At the ML-r2SCAN+rVV10 level, K2SnBr4 in P4/mmm (at 300 K) shows a coherence contribution to lattice thermal conductivity in percent of 26.
At the ML-r²SCAN level, Tm₃Ga₅O₁₂ in Ia3̄d (absolute temperature 300 K) shows a coherence contribution to lattice thermal conductivity in percent of 13.
According to ML-r²SCAN, Ca₄GeSi in P4/mmm (absolute temperature 300 K) has a coherence contribution to lattice thermal conductivity in percent of 4.
At the ML-r²SCAN level, paradamite (Zn₂(AsO₄)(OH)) (absolute temperature 300 K) shows a coherence contribution to lattice thermal conductivity in percent of 12.